Neural-network predictions for real and hypothetical materials (not first-principles results).

Calculations on Si0.09375Ge0.90625/Si0.5Ge0.5 on Si(001) with ML-HSE06 with spin–orbit coupling (remark: this method failed a lab check) yield a conduction band lineup (second layer measured from the first layer) of -0.2 eV.

With ML-HSE06 with spin–orbit coupling, we obtain for the InGaAs (In fraction 0.875)/InGaSb (In fraction 0.0625) interface, (001) orientation, at the in-plane lattice constant of InP (remark: this method failed a lab check) a conduction band lineup (second layer measured from the first layer) of 1.0 eV.

Calculations on the InAs/In0.6875Ga0.3125As0.3125P0.6875 interface, (001) orientation, at the in-plane lattice constant of AlSb with ML-HSE06 with spin–orbit coupling (remark: this method failed a lab check) yield a conduction band lineup (second layer measured from the first layer) of 0.3 eV.

Calculations on the MgS/ZnCdSe (Zn fraction 0.625) interface, (001) orientation, at the in-plane lattice constant of InP with ML-HSE06 with spin–orbit coupling (remark: this method failed a lab check) yield a conduction band lineup (second layer measured from the first layer) of -1.1 eV.

Calculations on In0.1875Al0.6875Ga0.125As/In0.5Ga0.5As0.6875Sb0.3125 on GaAs(110) with ML-HSE06 with spin–orbit coupling (remark: this method failed a lab check) yield a conduction band lineup (second layer measured from the first layer) of -0.4 eV.

Calculations on the AlAs/GaP interface, (001) orientation, at the in-plane lattice constant of In0.125Al0.875As with ML-HSE06 with spin–orbit coupling (remark: this method failed a lab check) yield a conduction band lineup (second layer measured from the first layer) of -0.2 eV.

Calculations on the CdZnO (Cd fraction 0.0625)/AlGaN (Al fraction 0.5) interface, (10−10) orientation, at the in-plane lattice constant of Al0.5Ga0.5N with ML-HSE06 with spin–orbit coupling (remark: this method failed a lab check) yield a conduction band lineup (second layer measured from the first layer) of 1.1 eV.

Calculations on the CdS0.375Se0.5625Te0.0625/InAlAs (In fraction 0.8125) interface, (001) orientation, at the in-plane lattice constant of MgS with ML-HSE06 with spin–orbit coupling (remark: this method failed a lab check) yield a conduction band lineup (second layer measured from the first layer) of 0.3 eV.

Calculations on the SiGe (Ge fraction 0.03125)/SiGe (Ge fraction 0.53125) interface, (110) orientation, at the in-plane lattice constant of Ge with ML-HSE06 with spin–orbit coupling (remark: this method failed a lab check) yield a conduction band lineup (second layer measured from the first layer) of 0.3 eV.

With ML-HSE06 with spin–orbit coupling, we obtain for the In0.5625Ga0.4375As0.1875P0.8125/AlAs interface, (001) orientation, at the in-plane lattice constant of InP (remark: this method failed a lab check) a conduction band lineup (second layer measured from the first layer) of 0.3 eV.

Calculations on the GaSb/GaAsSb (Sb fraction 0.8125) interface, (001) orientation, at the in-plane lattice constant of InP with ML-HSE06 with spin–orbit coupling (remark: this method failed a lab check) yield a conduction band lineup (second layer measured from the first layer) of -0.2 eV.

Calculations on the AlSb/AlAsSb (Sb fraction 0.625) interface, (001) orientation, at the in-plane lattice constant of GaSb with ML-HSE06 with spin–orbit coupling (remark: this method failed a lab check) yield a conduction band lineup (second layer measured from the first layer) of -0.3 eV.

With ML-HSE06 with spin–orbit coupling, we obtain for the InGaP (In fraction 0.9375)/In0.125Al0.1875Ga0.6875As interface, (001) orientation, at the in-plane lattice constant of GaAs (remark: this method failed a lab check) a conduction band lineup (second layer measured from the first layer) of 0.2 eV.

With ML-HSE06 with spin–orbit coupling, we obtain for the InAlAs (In fraction 0.5)/In0.4375Al0.375Ga0.1875As interface, (001) orientation, at the in-plane lattice constant of In0.75Al0.25As (remark: this method failed a lab check) a conduction band lineup (second layer measured from the first layer) of -0.1 eV.

With ML-HSE06 with spin–orbit coupling, we obtain for the InGaAs (In fraction 0.25)/InGaSb (In fraction 0.3125) interface, (001) orientation, at the in-plane lattice constant of AlAs0.6875Sb0.3125 (remark: this method failed a lab check) a conduction band lineup (second layer measured from the first layer) of 0.5 eV.

With ML-HSE06 with spin–orbit coupling, we obtain for CdSe0.5Te0.5/Al0.25Ga0.75Sb on InP(001) (remark: this method failed a lab check) a conduction band lineup (second layer measured from the first layer) of 0.7 eV.